Estimated by a model fitted to DFT

With estimated r2SCAN+rVV10, we obtain for Zr(0001) on IrO2(101) (rutile structure) (remark: this method has passed no lab check, and failed one on pairs that react) a work of separation of 6.42 J/m². With estimated r2SCAN+rVV10, we obtain for a film of GeTe (110) (Fm-3m) on Lu2Sn2O7 (110) (Fd-3m) a work of separation of 0.66 J/m². Calculations on a film of Ti3O (10-11) (P-31c) on SrAs (10-10) (P-62m) with estimated r2SCAN+rVV10 (remark: this method failed a lab check: work of separation) yield a work of separation of 2.33 J/m². With estimated r2SCAN+rVV10, we obtain for a film of Ti3AlN (100) (Pm-3m) on NdB6 (111) (Pm-3m) a work of separation of 2.59 J/m².